PbTiO3/AgNbO3 on Sr0.5Ca0.5Zr0.25Ti0.75O3(001) by an ML model of a dielectric-dependent hybrid + SOC (remark: this method failed a lab check) → valence band offset of the first layer with respect to the second layer 0.26 eV
Rh2IrGa in P-3 by ML-r2SCAN, quasi-harmonic to first order → direction-averaged linear expansion coefficient α_L(300 K) computed with the r2SCAN functional 9.1 ×10⁻⁶ K⁻¹